These calculated values have been blurred a little, so none is exact

| compound | system | method | binding energy for Ta_Hf^+ + Zr_Hf^0 → (Ta_Hf-Zr_Hf)^+ (> 0 is attractive) [eV] |
|---|---|---|---|
| ferroelectric orthorhombic hafnium(IV) oxide | tantalum–zirconium defect pair (Ta_Hf–Zr_Hf) | approximate HSE06 hybrid DFT | -0.12 |